Predictions of a model fitted to DFT for real and hypothetical materials

ML-DD-RSH-CAM predicts that Ni_Mg in chalcopyrite MgSnP2 (remark: further charges may be stable) has a (0/-) defect level above the top of the valence band of 1.71 eV.